# Learned estimates of DFT results for possibly hypothetical materials (not calculations)

[ML-r2SCAN + spin-orbit coupling] radium gallium sulfide RaGa2S4 (P-1): conduction spin splitting = 0.0 meV
[ML-r2SCAN + spin-orbit coupling] Sr2PN3 (Cmce): conduction spin splitting = 0.0 meV
[ML-r2SCAN + spin-orbit coupling] BO2F3 (C2/c): conduction spin splitting = 0.0 meV
[ML-r2SCAN + spin-orbit coupling] boron phosphide (P63/mmc): conduction spin splitting = 0.0 meV
[ML-r2SCAN + spin-orbit coupling] Ba2(OH)2BrCl (P3m1): conduction spin splitting = 0.0 meV
[ML-r2SCAN + spin-orbit coupling] francium thallium bromide Fr2TlBr3 (C2/m): conduction spin splitting = 0.0 meV
[ML-r2SCAN + spin-orbit coupling] KThTe2Br (P21/m): conduction spin splitting = 0.0 meV
[ML-r2SCAN + spin-orbit coupling] lanthanum neptunium chloride LaNpCl6 (P-6): conduction spin splitting = 0.5 meV
[ML-r2SCAN + spin-orbit coupling] radium chromium oxide RaCr2O7 (P32): conduction spin splitting = 4.0 meV
[ML-r2SCAN + spin-orbit coupling] K2NaTlI3Br3 (P1): conduction spin splitting = 0.8 meV
[ML-r2SCAN + spin-orbit coupling] bismuth nickel oxide BiNi3O6 (C2): conduction spin splitting = 5.5 meV
[ML-r2SCAN + spin-orbit coupling] lanthanum fluoride molybdate (C2/m): conduction spin splitting = 0.0 meV
[ML-r2SCAN + spin-orbit coupling] yttrium thallium oxide YTlO3 (P63cm): conduction spin splitting = 0.0 meV
[ML-r2SCAN + spin-orbit coupling] Cs2Sn2PbSe2S2 (Fmm2): conduction spin splitting = 98.0 meV
[ML-r2SCAN + spin-orbit coupling] Ba3As2O9 (Cmmm): conduction spin splitting = 0.0 meV
[ML-r2SCAN + spin-orbit coupling] sodium zirconium fluoride Na5Zr2F13 (C2/m): conduction spin splitting = 0.0 meV
[ML-r2SCAN + spin-orbit coupling] barium lead thorium oxide Ba2PbThO6 (Fm-3m): conduction spin splitting = 0.0 meV
[ML-r2SCAN + spin-orbit coupling] sodium lithium gallium selenide Na2LiGa3Se6 (P63/mmc): conduction spin splitting = 0.0 meV
[ML-r2SCAN + spin-orbit coupling] silver zirconium sulfide Ag2ZrS3 (Cc): conduction spin splitting = 0.3 meV
[ML-r2SCAN + spin-orbit coupling] Ge8H12N8O5 (P-1): conduction spin splitting = 0.0 meV
[ML-r2SCAN + spin-orbit coupling] Li6Lu2At3I9 (P-1): conduction spin splitting = 0.0 meV
[ML-r2SCAN + spin-orbit coupling] TaAlSi4N8 (Pmna): conduction spin splitting = 0.0 meV
[ML-r2SCAN + spin-orbit coupling] C11H12AgBrN2 (P-1): conduction spin splitting = 0.0 meV
[ML-r2SCAN + spin-orbit coupling] ordered Na0.6Rb0.4Br (I4/mmm): conduction spin splitting = 0.0 meV
[ML-r2SCAN + spin-orbit coupling] magnesium aluminum sulfide MgAl4S7 (Pmn21): conduction spin splitting = 0.0 meV
[ML-r2SCAN + spin-orbit coupling] sodium yttrium scandium sulfide Na3YSc2S6 (C2/m): conduction spin splitting = 0.0 meV
[ML-r2SCAN + spin-orbit coupling] K2TeSe3 (P21/c): conduction spin splitting = 0.0 meV
[ML-r2SCAN + spin-orbit coupling] rubidium gold sulfide RbAu5S3 (Pmma): conduction spin splitting = 0.0 meV
[ML-r2SCAN + spin-orbit coupling] Rb3TeS2 (P-62m): conduction spin splitting = 0.0 meV
[ML-r2SCAN + spin-orbit coupling] YGeNbO6 (P21/c): conduction spin splitting = 0.0 meV
[ML-r2SCAN + spin-orbit coupling] AsOF (P21): conduction spin splitting = 26.1 meV
[ML-r2SCAN + spin-orbit coupling] rubidium calcium scandium chloride RbCaScCl6 (P-31c): conduction spin splitting = 0.0 meV